## non-crystalline Ga$_{9}$Si$_{25}$Te$_{11}$S$_{55}$ (at.%)
ML-HSE06 results
remark: a learned potential made the glass
predicted gap without tail states: 2.68 eV

## Ca$_{2}$BiMnO$_{6}$ (space group P2$_{1}$/c), Mn and Ca on each other's sites, charge: 0
ML-r²SCAN results
energy to exchange two nearby atoms: 1.83 eV

## AlV$_{3}$Ge$_{6}$Mo$_{10}$ (space group P-3m1)
ML-r²SCAN results
bulk modulus: 223 GPa

## Mg$_{2}$Si$_{2}$AsP$_{3}$ (space group C2), (1 0 0) slab, from the bulk band edges
ML-r²SCAN results
ionization energy: 5.83 eV

## NbSb$_{2}$(001) (C2/m) contact to ZnF$_{2}$(110) (P4$_{2}$/mnm)
ML-r2SCAN+rVV10 with HSE06 band edges results
remark: this method failed a lab check
electron barrier: 1.05 eV

## YbZnP$_{4}$ (space group Pna2$_{1}$), (1 0 0) slab
ML-r²SCAN results
ionization energy: 4.10 eV

## Mo$_{8}$Cd$_{2}$C$_{7}$ (space group P3m1)
ML-r²SCAN results
shear modulus: 127 GPa

## film of ScCu on H-terminated diamond(001)
ML-r²SCAN results
interface energy: 1.47 J/m²